compound, space group, system, method, result
triclinic Ba2TlIn3Cl6, #2, -, ML-r2SCAN+rVV10, hole mass 1.16 m_e
K3TmV2O8, P-3m1, -, ML-r²SCAN, hole mass 4.0 m_e
Cs9V3Se2SO9, P21/m, -, ML-r2SCAN+rVV10, hole mass 10.3 m_e
Rb4TlCl5, I4/m, -, ML-r2SCAN+rVV10, hole mass 1.38 m_e
orthorhombic Sr2CaP4, #43, -, ML-r2SCAN+rVV10, hole mass 1.87 m_e
cubic Ba3ZrBi3, #198, -, ML-r2SCAN+rVV10, hole mass 2.55 m_e
triclinic C5H11I2NO2GeS, #1, -, ML-r2SCAN+rVV10, hole mass 2.62 m_e
Na2TeCl6, Pba2, -, ML-r2SCAN+rVV10, hole mass 4.4 m_e
monoclinic LiNdP4O12, #15, -, ML-r²SCAN, hole mass 15.8 m_e
orthorhombic MgGaON, #29, carriers: holes, "ML-HSE06 with spin-orbit coupling where it matters, averaged at 300 K, over all directions", mean hole mass in HSE06 1.56 mₑ
triclinic ZnGaAlTe2Se2, #1, -, ML-r2SCAN+rVV10, hole mass 0.58 m_e
monoclinic BaSrTa4Ag2O16, #6, -, ML-r²SCAN, hole mass 2.60 m_e